Estimated by a model fitted to DFT

Se occupying one O site next to the N_i defect in HfO2 (Pca21) was studied in estimated HSE06 (remark: shallow levels aren't counted), where its +3/+2 thermodynamic level below the CBM equals 4.25 eV.
Within surrogate r2SCAN, vacancy-assisted N on O sites (with V_O) with charge +3 in ZrO2 (tetragonal) is found to have a rate-limiting migration barrier of 0.99 eV.
Within estimated HSE06, the Sn_Ge-K_i complex in zinc-blende SiGe (an ordered alloy) is found to have a E_B (neutral) of 0.11 eV.
Pd occupying one Si site directly beside Zn occupying one Si site in diamond cubic Si (Fd-3m) was studied in estimated HSE06, where its fixed-charge binding energy (q = -1) equals 1.36 eV.
Hf substituting for Zr and the Sc-on-Hf substitution side by side in HfZrO4 (Pc) (an ordered alloy) was studied in ML-estimated HSE06, where its binding energy with the Fermi level at the host's own trapped hole's level equals 0.12 eV.
Y on Ga's site next to a vacancy of In in InGaZnO4 (P2/m) (an ordered alloy) was studied in estimated HSE06 (remark: shallow levels aren't counted), where its ε(0/-2) − E_V equals 1.43 eV.
Within ML-predicted HSE06, interstitial selenium diffusion in Al2O3 (C2/m) (θ-phase, charge -2) is found to have a diffusion barrier of 1.28 eV.
Within ML-predicted HSE06, magnesium at a silicon site paired with silicon in place of one carbon atom in 4H-SiC (remark: shallow levels aren't counted) is found to have a E(+5/+3) − E_VBM of 0.1 eV.
Within estimated HSE06, F on O's site next to Ti on Zn's site in wurtzite ZnO (remark: shallow levels aren't counted) is found to have a ε(+3/+2) − E_V of 1.77 eV.
A complex of substitutional Ge on the Si sublattice and interstitial Cu in α-quartz SiO2 was studied in surrogate HSE06 (remark: shallow levels aren't counted), where its transition level above valence band (+2/+1) equals 1.32 eV.
The nearest-neighbour configuration of C occupying one Ga site and one P atom in place of a host Ga atom in monoclinic Ga2O3 was studied in ML-HSE06, where its charge-conserving binding energy for C_Ga(+1) + P_Ga(0) → C_Ga–P_Ga(+1) equals 1.31 eV.
A complex of a Fe_Si substitution and tellurium replacing a nitrogen atom in β-Si3N4 was studied in ML-HSE06, where its association energy for Fe_Si(-2) + Te_N(-1) → Fe_Si–Te_N(-3) equals 0.34 eV.
Within estimated HSE06, substitutional N on the As site and Li on the Al sublattice on neighbouring sites in zinc-blende AlAs is found to have a binding energy (attraction positive) for Li_Al(-1) + N_As(0) → Li_Al–N_As(-1) of 0.69 eV.
Sb on the C sublattice in the first coordination shell of the Al_C substitutional defect in cubic diamond (C) was studied in ML-predicted HSE06, where its binding energy of the neutral pair equals 4.08 eV.
Within ML-estimated HSE06, a vacancy left by a missing N atom and substitutional In on the Al site side by side in w-AlN is found to have an energy lowering upon pairing, In_Al(0) + v_N(+3) → In_Al–v_N(+3) of 0.39 eV.
Within estimated HSE06, substitutional Al on the Ga sublattice next to a Se_N substitution in wurtzite GaN is found to have an energy lowering upon pairing, Al_Ga(0) + Se_N(+1) → Al_Ga–Se_N(+1) of -0.09 eV.
The nearest-neighbour configuration of Sc occupying one Ti site and substitutional Mg on the Ti site in rutile TiO2 was studied in ML-predicted HSE06 (remark: shallow levels aren't counted), where its transition level above valence band (-1/-3) equals 0.63 eV.
Within surrogate HSE06, W migration by the interstitial mechanism in YF3 (Pnma) (orthorhombic, charge +6) is found to have a migration energy of 2.44 eV.
Within surrogate HSE06, one F atom in place of a host N atom and Se on the N sublattice side by side in Si2N2O (Cmc21) (remark: shallow levels aren't counted) is found to have a position of the +1/-1 level above the VBM of 4.4 eV.
Tungsten migration by the interstitial mechanism in GeO2 (P3121) (α-quartz, charge +6) was studied in ML-predicted HSE06, where its migration barrier equals 1.73 eV.
Ti atom at an interstitial site with charge +1 in InP (zinc-blende) was studied in ML-predicted r2SCAN, where its energy barrier for diffusion (excluding formation) equals 1.34 eV.